Ga2Te5 (P21/c) by ML-r2SCAN+rVV10 shifted to the HSE06 gap -> n at 589 nm 4.74